Predictions of a model fitted to DFT for real and hypothetical materials:

VIrSi (space group No. 187), (202̄1) face by ML-r2SCAN+rVV10 → surface formation energy 2.6 J/m2
Ac4O4TeGe (space group P-3m1), (0001) surface by ML-r2SCAN → surface formation energy 0.8 J/m2
C₂₆H₁₉N₃O₆ (space group No. 5), (101̄) face by ML-r2SCAN → surface formation energy 0.1 J/m2
NiIr (space group No. 123), (112) face by ML-RPBE → surface formation energy 2.1 J/m2
Fe₃Ir (space group No. 225), (331) face by ML-r2SCAN → surface formation energy 2.7 J/m2
LiBaUTe3 (space group Cmcm), (110) surface by ML-r2SCAN+rVV10 → surface formation energy 0.6 J/m2
Sn3BeN (space group Cmcm), (021) surface by ML-r2SCAN → surface formation energy 0.5 J/m2
BaIn₂O₄ (space group No. 91), (210) face by ML-r2SCAN → surface formation energy 1.0 J/m2
scandium arsenate (ScAsO₄) (space group No. 63), (151) face by ML-r2SCAN+U → surface formation energy 0.7 J/m2
PrZnGaPIr (space group No. 139), (103) face by ML-r2SCAN → surface formation energy 1.0 J/m2
La₃Co₇Ni₂ (space group No. 166), (011̄8) face by ML-r2SCAN → surface formation energy 1.3 J/m2
Rh₂Ge₂O₇ (space group No. 12), (111) face by ML-r2SCAN → surface formation energy 1.2 J/m2